Estimated by a model fitted to DFT

Formula; Theory; Remark; Work of separation [J/m²]
P63/mmc Tc(10-11) on P-3m1 Ti2O(10-10); surrogate r²SCAN+rVV10; -; 5.9
In(101) on V₃B₂(201); surrogate r²SCAN+rVV10; -; 2.37
BeSiN₂(010) on Ca₂Sn(100); surrogate r²SCAN+rVV10; -; 1.64
Nb₃B₂(110) on ZnO(0001)A; surrogate r²SCAN+rVV10; this method failed a lab check: work of separation; 3.78
NbB(010) on K₂Te(110); surrogate r²SCAN+rVV10; this method failed a lab check: work of separation; 0.96
NbGe₂(0001) on PdHg(110); surrogate r²SCAN+rVV10; -; 2.37
Au(111) on BaSnF₆(11-20); surrogate r²SCAN+rVV10; this method failed a lab check: work of separation; 0.37
film of Tl(0001) on LaAlO₃(10−10); surrogate r²SCAN+rVV10; this method failed a lab check: a work of adhesion's change between two substrates; 0.52
MoB₂(10-14) on RbLaSe₂(0001); surrogate r²SCAN+rVV10; this method failed a lab check: work of separation; 0.53
MgB₂(10-11) on MgAl₂Se₄(0001); surrogate r²SCAN+rVV10; this method failed a lab check: work of separation; 0.35
I4/mmm NbPd3(001) on Fm-3m ThP(100); surrogate r²SCAN+rVV10; -; 2.66
CuAu(101) on BeO(11−20) (wurtzite structure); surrogate r²SCAN+rVV10; this method failed a lab check: a work of adhesion's change between two substrates; 0.65